ML-r2SCAN gives ScHfSn [No. 217] a K0 of 89 GPa.